Machine-learning estimates, not calculations

According to ML-HSE06, Mo on the Ga site paired with Si on the Ga site in wurtzite GaN (space group P63mc) (remark: shallow levels aren't counted) has a ε(+4/+3) − E_V of 0.29 eV. At the ML-predicted HSE06 level, Cd substituting for Si next to S replacing an O atom in alpha-quartz SiO2 (space group P3221) (remark: shallow levels aren't counted) shows a thermodynamic -1/-2 level above the valence band of 4.33 eV. At the surrogate HSE06 level, a complex of C in place of one Ge atom and a Ge_i interstitial in rutile GeO2 (remark: shallow levels aren't counted) shows a transition level above valence band (+1/-1) of 3.67 eV. According to surrogate HSE06, a nearest-neighbor pair of a Fe_i interstitial and a N_C substitution in 3C-SiC (remark: shallow levels aren't counted) has a +2/+1 level, VBM-referenced of 1.3 eV. At the ML-estimated HSE06 level, Sc replacing a Mg atom next to interstitial N in rock-salt MgO (remark: shallow levels aren't counted) shows a transition level above valence band (0/-1) of 6.52 eV. According to surrogate HSE06, a complex of a titanium vacancy and interstitial lithium in tetragonal SrTiO3 (space group I4/mcm) (remark: shallow levels aren't counted) has a +1/-3 ionization level above the VBM of 1.17 eV. At the surrogate HSE06 level, As on Ga's site next to interstitial Fe in zinc-blende GaAs (remark: shallow levels aren't counted) shows a (+1/0) level measured from the valence band maximum of 0.71 eV. At the ML-predicted HSE06 level, Li at a Zr site next to a Cr_i interstitial in ZrSiO4 (space group I41/amd) (remark: shallow levels aren't counted) shows a transition level above valence band (-1/-2) of 4.49 eV. At the ML-HSE06 level, a vacancy of Ge next to interstitial Ni in germanium (remark: shallow levels aren't counted) shows a 0/-1 charge-state transition energy above the VBM of 0.14 eV. At the ML-estimated HSE06 level, a complex of a V_B vacancy and a Li_i interstitial in h-BN (space group P63/mmc) (remark: shallow levels aren't counted) shows a 0/-1 ionization level above the VBM of 1.45 eV. According to ML-predicted HSE06, an extra Cr atom between lattice sites as a nearest neighbour of the Cu interstitial in wurtzite BeO (remark: shallow levels aren't counted) has a E(+2/+1) − E_VBM of 4.76 eV. At the ML-estimated HSE06 level, substitutional C on the Al site directly beside the Lu-on-Al substitution in α-Al2O3 (remark: shallow levels aren't counted) shows a ε(0/-1) above the valence band maximum of 4.88 eV. At the ML-HSE06 level, a complex of Be replacing a C atom and a Be atom occupying a C site in C (space group Fd-3m) (remark: shallow levels aren't counted) shows a ε(+1/0) referenced to the valence band edge of 0.2 eV. According to ML-HSE06, one O atom in place of a host S atom adjacent to Al substituting for Mo in bulk 2H-MoS2 (remark: shallow levels aren't counted) has a ε(-1/-2) referenced to the valence band edge of 0.6 eV. According to ML-HSE06, the 1NN complex of F substituting for O with an interstitial Co atom in hexagonal La2O3 (space group P-3m1) (remark: shallow levels aren't counted) has a transition level for +2/+1 relative to the VBM of 3.95 eV. According to ML-HSE06, the H_i-N_i complex in wurtzite AlN (remark: shallow levels aren't counted) has a -2/-4 charge-state transition energy above the VBM of 5.58 eV. At the estimated HSE06 level, Ge on the Si sublattice directly beside one Ti atom in place of a host Si atom in hafnon, HfSiO4 (remark: shallow levels aren't counted) shows an energy of the 0/-1 transition above the valence band top of 4.79 eV. At the estimated HSE06 level, the H_i defect adjacent to an extra Cu atom between lattice sites in monoclinic HfO2 (remark: shallow levels aren't counted) shows a transition level above valence band (0/-2) of 5.2 eV. According to surrogate HSE06, Sb occupying one Sn site next to an interstitial Cr atom in rutile SnO2 (space group P42/mnm) (remark: shallow levels aren't counted) has a thermodynamic +3/+2 level above the valence band of 1.96 eV. According to ML-estimated HSE06, the Lu_Si-Sr_Si complex in orthorhombic Si2N2O (remark: shallow levels aren't counted) has a ε(+2/+1) above the valence band maximum of 0.36 eV. At the ML-HSE06 level, the 1NN complex of a single Sc atom replacing In with a single Mg atom replacing In in InGaZnO4 (space group P2/m) (an ordered alloy) (remark: shallow levels aren't counted) shows a location of ε(0/-1) above the valence band edge of 0.55 eV. At the ML-estimated hybrid DFT (HSE06) level, a defect pair of an interstitial vanadium atom and a Pd substitutional in elemental silicon-I (remark: shallow levels aren't counted) shows a (2+/+) thermodynamic transition level above the valence band edge of 0.04 eV. According to estimated HSE06, the Ni-on-Ga substitution with Sn substituting for Ga as its nearest neighbour in zinc-blende GaP (space group F-43m) (remark: shallow levels aren't counted) has a transition level above valence band (+1/0) of 0.06 eV. At the ML-predicted HSE06 level, the Al-on-Zr substitution and Te on the O sublattice on neighbouring sites in HfZrO4 (space group Pc) (an ordered alloy) (remark: shallow levels aren't counted) shows a +3/+1 ionization level above the VBM of 1.77 eV.